Machine-learning estimates, not calculations

| Compound | Theory | Work of separation per unit area [J m-2] |
|---|---|---|
| LaZn (100) covered by FePt (100) | ML-predicted r²SCAN+rVV10 | 3.67 |